Neural-network predictions for real and hypothetical materials (not simulated directly).

ML-r2SCAN run on Mg4TeSe2S(102) surface in I-42m finished: surface energy = 0.52 J/m²
ML-HSE06 run on BaSrGeO4 in P21/m, (001) surface, from the bulk band edges finished: ionization potential = 5.00 eV